# ML estimates for possibly hypothetical materials (not first-principles results)

monoclinic CoGe(001) on monoclinic Nb2O5(100) | ML-r2SCAN+rVV10 with HSE06 band edges (remark: this method failed a lab check) | barrier height Φ_Bn 0.42 eV
MgCu2-type HfMo2(100) on sulvanite-type Cu3VSe4(100) | ML-r2SCAN+rVV10 with HSE06 band edges (remark: this method failed a lab check) | barrier height Φ_Bn 0.68 eV
monoclinic NbAs2(001) on trigonal Si3N4(10-10) | ML-r2SCAN+rVV10 with HSE06 band edges (remark: this method failed a lab check) | barrier height Φ_Bn 3.87 eV
cubic Nb3Sn(110) on hexagonal MgTe(10-10) | ML-r2SCAN+rVV10 with HSE06 band edges (remark: this method failed a lab check) | barrier height Φ_Bn 1.22 eV
Pbcn W2C(101) on Pbca ZnSb(100) | ML-r2SCAN+rVV10 with HSE06 band edges (remark: this method failed a lab check) | barrier height Φ_Bn 0.54 eV
hexagonal Hf(10-10) on tetragonal SnO2(110) | ML-r2SCAN+rVV10 with HSE06 band edges (remark: this method failed a lab check) | barrier height Φ_Bn -0.67 eV
cubic ZrRu(100) on ferroelectric orthorhombic HfO2(210) | ML-r2SCAN+rVV10 with HSE06 band edges (remark: this method failed a lab check) | barrier height Φ_Bn 1.57 eV
P4/nmm TaMoN(001) on F-43m InP(110) | ML-r2SCAN+rVV10 with HSE06 band edges (remark: this method failed a lab check) | barrier height Φ_Bn 0.53 eV
P63/mmc Ti3AlC2(0001) on F-43m AlAs(111)A | ML-r2SCAN+rVV10 with HSE06 band edges (remark: this method failed a lab check) | barrier height Φ_Bn 0.68 eV
Fm-3m DyH2(111) on Pmc21 AlInN2(010) [wurtzite (10-10)] | ML-r2SCAN+rVV10 with HSE06 band edges (remark: this method failed a lab check; 4f levels left out) | barrier height Φ_Bn 0.49 eV
orthorhombic TiSi(001) on layered hexagonal MgMoN2(10-10), lattice match 2 | ML-r2SCAN+rVV10 with HSE06 band edges (remark: this method failed a lab check) | barrier height Φ_Bn 1.31 eV
CsCl-type TbMg(110) on cubic GaSb(100) | ML-r2SCAN+rVV10 with HSE06 band edges (remark: this method failed a lab check; 4f levels left out) | barrier height Φ_Bn 0.47 eV
B2 NdHg(111) on B1 MgO(100), lattice match 2 | ML-r2SCAN+rVV10 with HSE06 band edges (remark: this method failed a lab check; 4f levels left out) | barrier height Φ_Bn 2.30 eV
cubic ScPd3(100) on cubic CaO(100) | ML-r2SCAN+rVV10 with HSE06 band edges (remark: this method failed a lab check) | barrier height Φ_Bn 1.97 eV
I4/mcm Co2B(101) on P4/mmm K2PtCl4(001) | ML-r2SCAN+rVV10 with HSE06 band edges (remark: this method failed a lab check) | barrier height Φ_Bn 0.89 eV
hexagonal Co(0001) on matlockite-type BaHCl(101) | ML-r2SCAN+rVV10 with HSE06 band edges (remark: this method failed a lab check) | barrier height Φ_Bn 1.46 eV